Crystal & Symmetry & Method & Predicted bandgap [eV] \\
\hline
cubic BaBe2 & Fd-3m, No. 227 & ML-PBEsol & 0.00 \\